La₃Sn₇ on CdSe(0001̄) | ML-r²SCAN | energy per unit interface area -0.86 J m⁻²
strontium nitride chloride (R3̄m, rhombohedral), at 300 K | ML-r²SCAN | lattice thermal conductivity without isotope scattering 4.2 W/m-K
Li₃LuTa₂O₈ (P3̄m1, trigonal) | ML-r²SCAN | static k value 9.3
TlC₄O₂F₂ (C2/c, monoclinic) | ML-r²SCAN | high-frequency dielectric constant ε∞ (r2SCAN) 3.13